# Machine-learning estimates for possibly hypothetical materials (not first-principles results)

At the ML-HSE06 level, CaY<sub>2</sub>Si<sub>4</sub>O<sub>12</sub> (Cmme, no. 67) shows a formation enthalpy of -3.24 eV atom⁻¹. According to ML-r²SCAN, Li<sub>2</sub>TlAg<sub>7</sub>As<sub>2</sub>S<sub>10</sub> (P-1, no. 2) has a formation enthalpy of -0.34 eV atom⁻¹. At the ML-r²SCAN level, BaCa<sub>2</sub>F<sub>6</sub> (I4/mmm, no. 139) shows a formation enthalpy of -3.92 eV atom⁻¹. At the ML-r2SCAN+U level, Sr<sub>2</sub>Mg<sub>4</sub>GeO<sub>8</sub> (Immm, no. 71) shows a formation enthalpy of -2.81 eV atom⁻¹. According to ML-r²SCAN, Y<sub>6</sub>Rh<sub>5</sub>Pt (Cmmm, no. 65) has a formation enthalpy of -0.94 eV atom⁻¹. At the ML-r²SCAN level, SnPdSi<sub>3</sub> (Imm2, no. 44) shows a formation enthalpy of -0.03 eV atom⁻¹. At the ML-r²SCAN level, Zr<sub>5</sub>W<sub>2</sub>Sn<sub>5</sub> (Immm, no. 71) shows a formation enthalpy of -0.34 eV atom⁻¹. At the ML-r2SCAN+rVV10 level, Tl<sub>2</sub>Zn<sub>2</sub>GeSe<sub>3</sub>S<sub>3</sub> (P-1, no. 2) shows a formation enthalpy of -0.54 eV atom⁻¹. At the ML-vdW-DF-cx level, tsumoite (bismuth monotelluride) shows a formation enthalpy of -0.17 eV atom⁻¹. At the ML-r²SCAN level, KLi3FeH6 (R-3m) shows a formation enthalpy of -0.35 eV atom⁻¹. At the ML-r²SCAN level, GaPd<sub>4</sub>Pt (Cmmm, no. 65) shows a formation enthalpy of -0.34 eV atom⁻¹. According to ML-r²SCAN, Sr<sub>2</sub>SnAuFe<sub>4</sub> (Amm2, no. 38) has a formation enthalpy of -0.07 eV atom⁻¹.